# Learned estimates of DFT results (not calculations)

YAgTe2 (P-42_1m, No. 113), neodymium on the yttrium site, under the most favorable growth conditions for the defect by ML-r2SCAN+rVV10 with HSE06 band edges (remark: further charges may be stable) => formation energy ΔE_f with the Fermi level at the center of the bandgap 0.13 eV
GaF3(10-14) [R-3c] on a BaZrO3(100) [Pm-3m] substrate by ML-r2SCAN+rVV10 with HSE06 band edges => valence band offset of GaF3 with respect to BaZrO3 -4.11 eV